Crystal & Space group & Case & Functional & Result \\
\hline
C$_{9}$H$_{18}$AgClN$_{6}$S$_{3}$ & R3c, #161 & - & ML-r2SCAN+rVV10 & estimated min. direct gap (incl. SOC) 3.72 eV \\
I$_{3}$Se$_{2}$Sr$_{2}$ & C2/m, #12 & - & ML-r2SCAN+rVV10 & estimated minimum direct energy gap 1.40 eV \\
K$_{2}$O$_{7}$P$_{2}$Sn & P2$_{1}$/c, #14 & - & ML-r2SCAN & birefringence δ 0.043 \\
Co$_{8}$MgMn$_{7}$O$_{16}$ & P3$_{1}$21, #152 & at 300 K & ML-r2SCAN+U & lattice thermal diffusivity α$_{L}$ 3.29 mm²/s \\
Ca$_{2}$N$_{12}$Sr$_{6}$TaU$_{3}$ & C2/m, #12 & at 300 K & ML-r2SCAN & cutoff frequency for 90% of the phonon heat transport 152 cm⁻¹ \\
C$_{6}$ThTi$_{5}$ & C2/m, #12 & - & ML-r2SCAN & imaginary part of the dielectric function at 633 nm 16.2 \\
GeMgS$_{5}$Sr$_{2}$ & Cmc2$_{1}$, #36 & - & ML-r2SCAN & E$_{g}$ (r2SCAN, no SOC) 1.17 eV \\
AgIn$_{3}$N & Cmcm, #63 & point defect $\mathrm{Vac_{N}}$[0] & ML-r2SCAN & change in total supercell magnetisation on introducing a vacancy -0.001 μB \\
P2O5 & Cm & - & ML-r2SCAN & maximum clamped-film piezoelectric constant e$_{31}$,f 0.36 C/m2 \\
C8H6BrIN2O3 & P-1 & - & ML-r2SCAN+rVV10 & estimated minimum direct energy gap 2.01 eV \\
Pd$_{2}$S$_{3}$ & C2/m, #12 & (100) facet & ML-r2SCAN & mean of the two principal surface stresses (tension positive) 0.34 N/m \\
Hf$_{2}$N$_{2}$ScTi & R$\bar{3}$m, #166 & - & ML-r2SCAN & volume-specific absorption cross-section σ$_{abs}$/V of a small sphere in H₂O (400–700 nm) 18.2 μm²/μm³ \\